Machine-learning estimates

Formula & Symmetry & Theory & Result \\
\hline
CuVF5 & C2/c & ML-hybrid DFT (HSE06) & high-frequency dielectric constant ε∞ 2.57 \\
LiTi6NbReO17 & P212121 & ML-r2SCAN and HSE06 & high-frequency dielectric constant ε∞ 5.47 \\
BaGa4Sb2O12 & I4/m & ML-hybrid DFT (HSE06) & high-frequency dielectric constant ε∞ 3.52 \\
CdPO3 & R3 & ML-DFT (r2SCAN) & high-frequency dielectric constant ε∞ (r2SCAN) 3.18 \\
BiAs3S6 & P21/m & ML-r2SCAN and r2SCAN+rVV10 & high-frequency dielectric constant ε∞ 12.2 \\
CrGeBi6O13 & I222 & ML-hybrid DFT (HSE06) & high-frequency dielectric constant ε∞ 5.30 \\
TlZr2MgF11 & C2/m & ML-hybrid DFT (HSE06) & high-frequency dielectric constant ε∞ 2.36 \\
La2AgOs2AuCl6O6 & P2/m & ML-DFT (r2SCAN) & high-frequency dielectric constant ε∞ (r2SCAN) 5.64 \\
CrBeP2O7 & C2 & ML-r2SCAN+U and HSE06 & high-frequency dielectric constant ε∞ 2.78 \\
SrP2O6 & C2/c & ML-r2SCANh & high-frequency dielectric constant ε∞ 2.42 \\
Sr2MgMoO6 & I4/m & ML-DFT (r2SCAN) & high-frequency dielectric constant ε∞ 4.44 \\
Mg3Bi3N5 & P2/m & ML-DFT (r2SCAN) & high-frequency dielectric constant ε∞ (r2SCAN) 8.9 \\
SrY2(P2O7)2 & P-1 & ML-hybrid DFT (HSE06) & high-frequency dielectric constant ε∞ 2.64 \\
CaInF5 & C2/c & ML-DFT (r2SCAN) & high-frequency dielectric constant ε∞ 2.04 \\
TbLuBr3 & Pbam & ML-HSE06, on the structure from r2SCAN+rVV10 & ε∞ (HSE06) 5.82 \\
CuMgI6 & P41 & ML-hybrid DFT (HSE06) & high-frequency dielectric constant ε∞ 7.03 \\
Y2O2F3 & P-1 & ML-hybrid DFT (HSE06) & high-frequency dielectric constant ε∞ 2.80 \\
K2PdCl4 & P4/mmm & ML-hybrid DFT (HSE06) & high-frequency dielectric constant ε∞ 2.65 \\
LaInTe3 & Cmc21 & ML-DFT (r2SCAN) & high-frequency dielectric constant ε∞ (r2SCAN) 8.3 \\
BaCaCoF6 & P-31c & ML-hybrid DFT (HSE06) & high-frequency dielectric constant ε∞ 2.08 \\
Sc2GeSe4 & C2/m & ML-r2SCAN and r2SCAN+rVV10 & high-frequency dielectric constant ε∞ 11.1 \\
ZnScSbO4 & R3c & ML-DFT (r2SCAN) & high-frequency dielectric constant ε∞ 4.48 \\
Ge3S5 & P21/c & ML-hybrid DFT (HSE06) & high-frequency dielectric constant ε∞ 5.19 \\
MgGa3SbTeAs4 & Pca21 & ML-DFT (r2SCAN) & high-frequency dielectric constant ε∞ (r2SCAN) 11.3 \\